A fitted model's guesses (not simulated directly):

Compound  Space group  System  Functional  Remark  Result
NdN2  I4/mmm  (001) surface  ML-r2SCAN  -  surface energy 0.87 J/m²
Zr$_{3}$SiO$_{8}$(100) surface  P$\bar{4}$3m  from the bulk band edges  ML-HSE06  -  ionization energy 8.66 eV
melt-quenched amorphous Zr$_{0.54}$Al$_{0.29}$Hf$_{0.17}$O$_{1.855}$  -  -  ML-r²SCAN+rVV10  a learned potential made the glass  density 5.72 g/cm³
In$_{0.25}$Ga$_{0.75}$As$_{0.5}$P$_{0.5}$/Al$_{0.625}$Ga$_{0.375}$P heterostructure on a (001) GaAs substrate  -  -  ML-HSE06 + SOC  this method failed a lab check  electron barrier from the first layer into the second -0.19 eV
Mo(110)/Nb-terminated NbB$_{2}$(0001) (aluminium diboride structure) interface  -  -  ML-r²SCAN+rVV10  this method failed a lab check  work of separation 5.63 J/m²
Cs$_{6}$Ca$_{12}$Al$_{2}$As$_{10}$Se$_{3}$(110) surface  I4mm  -  ML-r²SCAN+rVV10  -  surface energy 0.56 J/m²
face-centered cubic Pd  -  copper dissolved at low concentration  ML-r2SCAN  -  heat of solution from its element -0.19 eV
BaCaMgWO6  No. 1  O self-interstitial (O_i), growth conditions giving the lowest defect formation energy  ML-r²SCAN with HSE06 band edges  further charges may be stable  formation energy with Fermi level in mid gap 2.63 eV
Ac4YInO9  P1  N on O's site  ML-DD-RSH-CAM  further charges may be stable  transition level above valence band (+1/0) 2.35 eV
LaGa3Sb4  P-43m  neutral La vacancy, La-rich  ML-r²SCAN+rVV10  -  formation energy 3.95 eV
amorphous Si66Pb34 oxide  -  -  ML-r2SCAN  a learned potential made the glass  static dielectric constant 8.6
NdCo2As2  I4/mmm  -  ML-r2SCAN  4f levels left out  predicted band gap 0.00 eV